Estimates from a network trained on simulations:

We ran ML-RPBE on the (130) surface of orthorhombic thorium nickel silicide ThNi5Si3 (Cmcm) and found that its adsorption energy of H by RPBE is -0.65 eV. We ran ML-RPBE on the (10-1) surface of monoclinic molybdenum iodide Mo3I8 (P21/c) and found that its adsorption energy of CO by RPBE is -0.29 eV.